Predictions of a model fitted to DFT for known or invented materials (not first-principles results)

In0.9375Ga0.0625As/MgS0.375Se0.625 on InP(001) was studied in ML-HSE06+SOC (remark: this method failed a lab check), where its valence band discontinuity ΔEv (positive if higher in the first layer) equals 2.0 eV. Within ML-HSE06 hybrid DFT, non-crystalline Si-Ti-O (cation ratio Si:Ti = 59:41) (remark: a learned potential made the glass) is found to have an estimated Eg including tail states of 4.6 eV. Ba4LaYAl2Se10 (No. 147) (temperature: 300) was studied in ML-r2SCAN meta-GGA, where its Tr(κL)/3 of the isotopically pure material at 300 K (BTE, r2SCAN functional) equals 0.7 W/m·K. La2FeBiO6 (10-11) (No. 176) (from the bulk band edges) was studied in ML-HSE06 hybrid DFT, where its ionisation energy equals 5.0 eV. Sn(100) on TaSi2(11−21) (C40 structure) was studied in ML-r²SCAN+rVV10 (remark: this method failed a lab check), where its ideal work of separation equals 1.8 J m⁻². Within ML-r2SCAN meta-GGA, Th7Pd3 (P63mc) is found to have an E_f of -0.4 eV per atom. Antisite phosphorus on the silicon sublattice in MgSiP2 (magnesium silicon phosphide) (No. 122) (under the most favorable growth conditions for the defect) was studied in ML-r²SCAN with HSE06 band edges (remark: further charges may be stable), where its formation energy (EF = Eg/2) equals 0.6 eV. I4/mcm Ta2Si(101) on top of P212121 BaSiO3(001) was studied in ML-r²SCAN+rVV10 (remark: this method failed a lab check), where its ideal work of separation equals 1.2 J m⁻².